GaTi4BN2(0001) surface (#194)
functional: ML-r²SCAN
surface energy γ: 2.39 J/m²

PbBa3O4 (#31), germanium-for-oxygen substitution
functional: ML-r²SCAN with HSE06 band edges
remark: further charges may be stable
(0/-) thermodynamic transition level above the valence band edge: 2.18 eV

B6H16Br2Ir6P2Pb (#15)
functional: ML-r²SCAN+rVV10
me*: 0.95 m_0

Ca4SiP4 (#218)
functional: ML-r²SCAN+rVV10
remark: without LO-TO splitting
maximum zone-center phonon frequency (no LO-TO splitting): 448 cm-1

ZrNp2Rb2S6 (#12)
functional: ML-r²SCAN+rVV10
bulk modulus K: 40.0 GPa

In0.25Al0.75As0.6875Sb0.3125/Zn0.3125Cd0.6875S0.9375Se0.0625 heterojunction on GaAs(110)
functional: ML-HSE06+SOC
remark: this method failed a lab check
hole barrier from the first layer into the second layer: 1.73 eV

Na2Mn(SO4)2·2H2O (#2)
functional: ML-r²SCAN+U
hole effective mass mp*: 15.6 m_0

Ti4GaGe2SbO16 (#51)
functional: ML-HSE
predicted energy gap: 3.08 eV

Rb2TeS3 (#113)
functional: ML-GW (G0W0@HSE06)
predicted energy gap: 3.98 eV

amorphous Nd0.6Ti0.4O1.7 on top of Si
functional: ML-r²SCAN with hybrid band edges
remark: a learned potential made the glass; this method failed a lab check; 4f levels left out
CBO (insulator relative to the semiconductor): 1.35 eV

melt-quenched amorphous Fe57Zr43
functional: ML-r²SCAN
remark: a learned potential made the glass
mass per unit volume: 7.13 g/cm^3

AlTi2C (#194), neutral vacancy on the aluminum sublattice, Al-rich regime
functional: ML-r²SCAN
energy of formation: 3.10 eV

melt-quenched amorphous Zr76Ga8P16
functional: ML-r²SCAN
remark: a learned potential made the glass
mass per unit volume: 6.33 g/cm^3

AuCs4I2Br (#10)
functional: ML-r²SCAN+rVV10
bulk modulus K: 12.4 GPa

Ba2Cu7As6O24(001) surface (#2)
functional: ML-r²SCAN
surface energy γ: 0.57 J/m²

GaAuNi (#12)
functional: ML-r²SCAN
heat of formation: -0.22 eV/atom